At the ML-r2SCAN with HSE06 band edges level, Sc5Pb3 on CdS(0001) (remark: this method failed a lab check) shows an n-type Schottky barrier of -0.41 eV.